crystal & symmetry & functional & electronic band gap at the r2SCAN level without SOC [eV] \\
\hline
Lu$_{2}$MnO$_{4}$ & Cccm, no. 66 & ML-r2SCAN & 1.7 \\